Neural-network predictions for possibly hypothetical materials.

Ru4 Si1 Ti3(201) slab (P4/mmm) by ML-RPBE => nitrogen adsorption energy calculated with the RPBE functional -1.14 eV
Hf3ScCo14 (C2/m), (10-1) surface by an ML model of the study of adsorption in HSE06+D4 (starting from r2SCAN's structures) => E_ads(S) from HSE06+D4 -3.32 eV
Al1 Mg4 Pd5(001) slab (P4/mmm) by ML-RPBE => hydrogen adsorption energy calculated with the RPBE functional -0.19 eV
Ge1 Sn2 Ta1(041) slab (Cmcm) by an ML model of the study of adsorption in HSE06+D4 (starting from r2SCAN's structures) => E_ads(O) from HSE06+D4 -0.98 eV
Co1 Dy1 Sn1(101) slab (Pnma) by ML-r2SCAN meta-GGA => ΔE_ads(CO) at the r²SCAN level -2.40 eV
Zr6MoPtRhC (Pnma), (100) surface by ML-RPBE => energy of adsorption of OH (GGA-RPBE) -2.12 eV
TiTaTc2 (Im-3m), (110) surface by ML-r2SCAN meta-GGA => ΔE_ads(H2O) at the r²SCAN level -0.85 eV
Ga2 Hf1 In1(110) slab (I-4m2) by an ML model of the study of adsorption in HSE06 (starting from r2SCAN's structures) => energy of adsorption of CO from the Heyd–Scuseria–Ernzerhof (HSE06) functional -1.51 eV
Ca2 Pt3 Si2(221) slab (Pmma) by ML-RPBE => energy of adsorption of CO (GGA-RPBE) -1.08 eV
Ni2 Sc3(10-17) slab (R-3m) by ML-r2SCAN meta-GGA => ΔE_O* (r2SCAN) -3.51 eV
Mn5 P1(100) slab (Cmmm) by ML-RPBE => hydrogen adsorption energy calculated with the RPBE functional -0.60 eV
Co2 Ga1 Ni1(101) slab (Pnma) by ML-RPBE => oxygen adsorption energy calculated with the RPBE functional 0.09 eV